However they are worded, all statements below give machine-learned estimates of the named method's results, not calculations or measurements. Some random noise has been added.

Within estimated r²SCAN, the dopant segregation energy (best interface site relative to the semiconductor interior, negative if the interface is preferred) for a substitutional Ge atom at the buried interface of Mg (hcp)-covered Si(111) (remark: an idealized interface) comes to about -0.14 eV.
In the case of the LaRh2/Ge(110) heterointerface hosting an interstitial Na atom (remark: an idealized interface), the solute segregation energy (energy with the dopant at its preferred interface site less that with it in the semiconductor) from estimated r²SCAN is -1.79 eV.
For the segregation energy per atom (most stable interface position minus a position inside the semiconductor) for an interface between TiGe2 and SiGe(100) containing C on the Si sublattice (remark: an idealized interface), the estimated r²SCAN value is -1.0 eV.
The binding energy Eb (neutral pair from neutral constituents, energy cost of separating the pair) obtained with estimated HSE06 for interstitial H next to interstitial Mo in zinc-blende InP (F-43m) is 1.71 eV.
The segregation energy (negative when the best interface site is more stable than a site inside the semiconductor) for Be at a site normally held by Ge at the NiSi/Ge(110) interface (remark: an idealized interface), according to estimated r²SCAN, is -0.67 eV.
In estimated r²SCAN, the segregation energy (minimum dopant energy over interface sites minus its energy within the semiconductor) associated with Hf at an interstitial site where PdIn (CsCl type) meets Ge(100) (remark: an idealized interface) is -2.6 eV.
According to estimated r²SCAN, the work of separation (relaxed, with the impurity staying on whichever surface gives the lower energy) for Ti-terminated Ti2SC(0001) covered first with N at a coverage of 0.44 ML and then with Au(111) (remark: not checked against measurements) equals about 0.80 J/m2.
The film-substrate work of separation (including relaxation, with the impurity remaining on the surface where it is more stable) that estimated r2SCAN+rVV10 assigns to Tl(0001) on Mo2C(110) with Cl at a coverage of 1.18 ML between them (remark: this method has passed no lab check, and failed one on pairs that react) is 1.33 J/m2.
[estimated r²SCAN] The relaxed separation work (lower of the values for leaving the impurity on the film or on the substrate) for the Ga(010)/polar orthorhombic hafnia-structured ZrO2(110) stack with 6.3 S atoms per square nanometre between the layers (remark: not checked against measurements) is about 1.1 J/m2.
The estimated r2SCAN+rVV10 number for the relaxed work of adhesion of Pd(001) on ZnO(10-10) with 7.2e14 S atoms per square centimetre trapped beneath the film (remark: this method failed a lab check: a work of adhesion's change between two substrates) is 0.5 J/m2.
The table lists the estimated r²SCAN best-site segregation energy for S on a host lattice site in the interfacial region of CoSi2/Ge(111) (remark: an idealized interface) as -1.78 eV.
[estimated r²SCAN] The dopant segregation energy (best interface site relative to the semiconductor interior, negative if the interface is preferred) for an interface between LaZn (relaxed from COD 9008827) and Si(100) containing interstitial Li (remark: an idealized interface) is 0.0 eV.
Density functional theory with estimated r²SCAN puts the interfacial work of separation (both surfaces relaxed, impurity retained by the one that binds it more strongly) for Ir(111) deposited over a sheet density of 8.2e14 Si atoms per cm² on Nb2O5(110) (remark: not checked against measurements) at 1.6 J/m2.
Entry for the gold-sulfur pair (AuGe–SGe) in diamond-cubic germanium: estimated HSE06 binding energy of the complex for neutral defects (isolated defects minus complex) = 1.7 eV.
System: P on a host lattice site at an interface site in the Al2O3/Si(100) stack (remark: an idealized interface; a learned potential made the glass); functional: estimated r²SCAN; interfacial segregation energy (energy at the preferred interface site, taking the semiconductor interior as zero): -0.8 eV.
